tetragonal Zn3P2(100)/cubic Si(110) heterointerface
functional: ML-r2SCAN+rVV10 with HSE06 band edges
valence-band edge of Zn3P2 above that of Si: 0.09 eV

cubic GaN(100)/cubic BN(110) heterointerface
functional: ML-r2SCAN+rVV10 with HSE06 band edges
valence-band edge of GaN above that of BN: 0.13 eV

Fm-3m PbF2(110) on P4mm BaTiO3(210)
functional: ML-r2SCAN+rVV10 with HSE06 band edges
valence-band edge of PbF2 above that of BaTiO3: -1.07 eV

orthorhombic RuGa2(111)/tetragonal Bi2O2Te(112) heterointerface
functional: ML-r2SCAN+rVV10 with HSE06 band edges
valence-band edge of RuGa2 above that of Bi2O2Te: 0.98 eV

Ibam SiSe2(110) on I-42d SiO2(100), fit 2
functional: ML-r2SCAN+rVV10 with HSE06 band edges
valence-band edge of SiSe2 above that of SiO2: 3.39 eV

rhombohedral CaMgC2O6(10-11)/cubic ZnF2(110) heterointerface, coincidence cell 2
functional: ML-r2SCAN+rVV10 with HSE06 band edges
valence-band edge of CaMgC2O6 above that of ZnF2: 1.67 eV

rhombohedral NaErS2(0001)/rhombohedral Sb2Te2Se(0001) heterointerface
functional: ML-r2SCAN+rVV10 with HSE06 band edges
remark: 4f levels left out
valence-band edge of NaErS2 above that of Sb2Te2Se: 0.10 eV

P63/mmc InGaO3(0001) on Fd-3m MgRh2O4(111)
functional: ML-r2SCAN+rVV10 with HSE06 band edges
valence-band edge of InGaO3 above that of MgRh2O4: -2.08 eV